compound	symmetry	case	functional	valence band maximum below the vacuum level [eV]
K3TiO3(NH2)	P-1	(11-2) surface, from the bulk band edges	ML-r²SCAN	4.2
NiO₆TiY₂(101̄7)	R3, No. 146	from the bulk band edges	ML-HSE	6.8